Estimated by a model fitted to DFT

ML-predicted HSE06 predicts that a complex of the C vacancy and interstitial Cl in 4H-SiC (remark: shallow levels aren't counted) has a +2/+1 level, VBM-referenced of 0.92 eV.

surrogate HSE06 predicts that sodium substituting for hafnium next to a tungsten atom occupying a hafnium site in HfO2 in Pca21 (remark: shallow levels aren't counted) has a -2/-3 level relative to the VBM of 4.12 eV.